| formula | theory | remark | formation energy [eV/atom] |
|---|---|---|---|
| a-Ge11Sb15Te39Se35 (at.%) | ML-r2SCAN+D3 | a learned potential made the glass | -0.05 |